Within ML-r2SCAN+rVV10, a-Al0.64W0.24In0.12O1.86 (remark: a learned potential made the glass) is found to have an avg. CN of cations of 4.84.
Ni3Cu6Al7 (P21/m) was studied in ML-r²SCAN, where its Im ε_inter at ħω = 3 eV equals 15.6.
Within ML-r²SCAN, AlPt2MgLa (I-4m2) is found to have an unscreened Drude plasma energy of 4.97 eV.
CuCrB (Pmn21) was studied in ML-r²SCAN, where its reflectivity at 450 nm equals 50.5 %.
Within ML-r²SCAN, MoSnScO6 (P42nm) is found to have a cohesive energy (E_coh) of 5.86 eV/atom.
Within ML-r2SCAN + spin-orbit coupling, Sr2ScAlO5 (P-1) is found to have a SOC-induced conduction-band spin splitting of 0.0 meV.
Within ML-r2SCAN+rVV10, In2Ce4Ca2Ba5As12 (C2/m) (evaluated at temperature T = 300 K) is found to have a lattice thermal diffusivity of 1.49 mm²/s.
Within ML-r²SCAN, Pb6Sn6Cu2Co2Na (Pnma) is found to have a μ_0M of 0.009 T.
Within ML-r2SCAN+U shifted to the HSE06 gap, Mn2LiO4 (Imma) is found to have a n_∞ of 2.32.
Sc4Zn2InAl (R-3m) was studied in ML-r²SCAN, where its Im ε_inter at ħω = 5 eV equals 7.95.
Rb2TcBrCl5 (I4mm) was studied in ML-r2SCAN+rVV10 shifted to the HSE06 gap, where its birefringence Δn at long wavelengths equals 0.043.
Ni3B7O13I (F-43c) (at 300 K) was studied in ML-r2SCAN+U, where its C_V per unit volume equals 2.54 MJ/(m³ K).
Within ML-r²SCAN, PtRu12Ir12Fe2 (P42/mmc) is found to have an imaginary part of the dielectric constant at a wavelength of 633 nm of 41.8.
Within ML-r²SCAN, a tetragonal Nb5Ge3(101) slab is found to have an isotropic surface stress f (tensile positive) of 2.02 N/m.
Ni4Hf3Ge2 (P-62m) was studied in ML-r²SCAN, where its net magnetization equals 0.000 Bohr magnetons per atom.
Within ML-r²SCAN, CuErO2 (P63/mmc) is found to have a hole density-of-states effective mass of 14.1 m_e.
Within ML-r2SCAN + spin-orbit coupling, CH6BrN2NaO2 (Pmn21) is found to have a SOC-induced conduction-band spin splitting of 0.0 meV.
Within ML-r²SCAN, ScMgAgF6 (P-31c) is found to have an integrated molar absorption coefficient of the strongest IR band of 964 km/mol.
Within ML-r²SCAN, Pt3Ca2O8 (C2/m) (evaluated at temperature T = 300 K) is found to have a C_V per unit volume of 2.35 MJ/(m³ K).
AuInCu2C4 (I-4) (evaluated at temperature T = 300 K) was studied in ML-r²SCAN, where its 100 × κ_C/(κ_P + κ_C) equals 4.0.
Within ML-r²SCAN, Au5ZnSc4 (P4/mmm) is found to have a bulk resistivity times mean free path along the axis where the product is largest of 17.4 ×10⁻¹⁶ Ω m².
Within ML-r2SCAN+rVV10, AuSr3 (Cmcm) is found to have a −ε′/ε″ (633 nm) of 1.10.
an InGeSbS(110) slab (I4/m) (from the bulk band edges) was studied in ML-HSE, where its electron affinity (EA) equals 3.97 eV.
Within ML-r²SCAN, Co2LaSi2 (P2/m) is found to have an elastic stiffness constant C13 of 67 GPa.